monoclinic K3CuP2S7 (P2_1/c, #14), P self-interstitial (P_i) / ML-r2SCAN+rVV10 with HSE06 band edges (remark: further charges may be stable) / (+1/0) level relative to the valence band maximum: 1.25 eV
hcp W, dilute Zr impurity / ML-r²SCAN / solution energy relative to the elemental solute: 0.56 eV
K3Na3Sn2Te3Se3 (P-4m2) / ML-HSE06 / predicted energy band gap: 1.63 eV
KH4F5 (I41/a), Nd on K's site, in the growth that favours it most / ML-r2SCAN with HSE06 band edges (remark: further charges may be stable) / E_form (E_F at midgap): 1.36 eV